Within ML-r2SCAN+rVV10, neutral Va_{Te} in ordered Zn0.8Hg0.2Te (#82) is found to have a net magnetic moment of the vacancy supercell relative to the pristine supercell of 0.001 μ_B. Neutral Va_{Pt} in Pt2Ho5As2 (#64) was studied in ML-r2SCAN meta-GGA (remark: 4f moments left out), where its net magnetic moment of the vacancy supercell relative to the pristine supercell equals 0.000 μ_B. Within ML-r2SCAN meta-GGA, a neutral N vacancy in MgZr3N2 (P63/mmc) is found to have a net magnetic moment of the vacancy supercell relative to the pristine supercell of 0.000 μ_B. Within ML-r2SCAN+rVV10, neutral Va_{Cu} in Re4WCu2 (#112) is found to have a net magnetic moment of the vacancy supercell relative to the pristine supercell of 0.002 μ_B. Neutral Va_{N} in Y3Ge5N8 (#166) was studied in ML-r2SCAN meta-GGA, where its net magnetic moment of the vacancy supercell relative to the pristine supercell equals 0.006 μ_B. Within ML-r2SCAN meta-GGA, neutral Va_{O} in MoThCs2O6 (#33) is found to have a net magnetic moment of the vacancy supercell relative to the pristine supercell of 0.028 μ_B. Within ML-r2SCAN meta-GGA, a neutral O vacancy in Sc4SbO4(PO4)3 (P-4m2) is found to have a net magnetic moment of the vacancy supercell relative to the pristine supercell of 0.002 μ_B. A neutral I vacancy in Rb9Ag3Sb2I6 (R-3m) was studied in ML-r2SCAN+rVV10, where its net magnetic moment of the vacancy supercell relative to the pristine supercell equals 1.001 μ_B.